Estimates for ideal, clean interfaces

* Pm-3m TbZn(111) on P63/mmc Cr2AlC(0001): estimated r²SCAN+rVV10 work of separation 3.67 J/m²